Estimates, from a fitted model

In contrast, Mg2Ti has an ML-estimated modulus of elasticity of 89 GPa.

In contrast, Ta2AlN has an ML-estimated modulus of elasticity of 274 GPa.